Learned estimates of DFT results for known or invented materials (not simulated directly).

We ran ML-r²SCAN+rVV10 with HSE06 band edges on a film of Fm3̄m argon (110) on Pm3̄m thallium chloride (110) and found that its valence offset (film less substrate) is -5.12 eV. We ran ML-DFT (r2SCAN) on PdSi on BP(110) and found that its interface energy is 1.56 J/m². When Ba3MgNiO5 [P-1] is calculated with ML-r²SCAN and HSE06, the static dielectric constant is 18.9. When a-Si–Nb–Bi–O (16 at.% Si, 13.5 at.% Nb, 1.9 at.% Bi and 68.6 at.% O) is calculated with ML-r²SCAN+rVV10 (remark: a learned potential made the glass), the density is 3.39 g/cm³. When Al0.5625Ga0.4375P/Al0.5Ga0.5As0.5P0.5 on AlP0.75Sb0.25(001) is calculated with ML-HSE06 + SOC (remark: this method failed a lab check), the hole barrier from the first layer into the second is -0.19 eV. When orthorhombic Sc₃B₃S [Cmcm, no. 63] is calculated with ML-DFT (PBEsol), the shear modulus is 108 GPa. We ran ML-DFT (r2SCAN) on Hf₃Si₂ deposited on gallium nitride (0001) and found that its interface energy is -0.11 J/m². We ran ML-hybrid DFT (HSE06) on the (010) facet of orthorhombic Fr₂LiH₃ [Cmcm, no. 63] (from the bulk band edges) and found that its ionization potential is 3.64 eV. We ran ML-r²SCAN+rVV10 on the (011) facet of orthorhombic Dy₂TeS₂ [Immm, no. 71] (remark: 4f levels left out) and found that its ionization potential is 5.95 eV. We ran ML-r²SCAN+rVV10 on amorphous Hf52W48 oxynitride with 14% N (remark: a learned potential made the glass) and found that its formation energy is -2.69 eV/atom. We ran ML-r²SCAN+U on the (101̄0) facet of trigonal SrScPuO₆ [P3̄1c, no. 163] (from the bulk band edges) and found that its ionization potential is 6.12 eV. When indium (101) bonded to copper aluminum oxide (011̄2) is calculated with ML-r²SCAN+rVV10 with HSE06 band edges, the electron barrier is 1.35 eV. When orthorhombic Fe₈Si₇Ag₁₆GeSe₃₂ [Pnma, no. 62] (T = 300 K) is calculated with ML-DFT (r2SCAN), the isotopically pure lattice thermal conductivity is 0.40 W/(m K). When a dilute Mn solute in Co [Fm-3m] is calculated with ML-DFT (r2SCAN), the heat of solution from its element is 0.11 eV. When triclinic Ba₃Eu₂ZnGeSO₁₂ [P1, no. 1] is calculated with ML-DFT (r2SCAN), the electron effective mass is 23.6 m_e. We ran ML-DFT (r2SCAN) on a-Al–Si–O–N (23.5 at.% Al, 16.3 at.% Si, 44.5 at.% O and 15.6 at.% N) (remark: a learned potential made the glass) and found that its formation energy is -2.48 eV/atom.